Surrogate-model predictions

Formula & Method & Remark & Work of separation [J/m²] \\
\hline
tetragonal CuAl$_2$(101) grown on rhombohedral KLaTe$_2$(01$\bar{1}$2) & ML-r2SCAN+rVV10 & this method failed a lab check: work of separation & 0.77 \\
orthorhombic KAuO$_2$(011) grown on trigonal MgBe$_2$N$_2$(0001) & ML-r2SCAN+rVV10 & - & 0.86 \\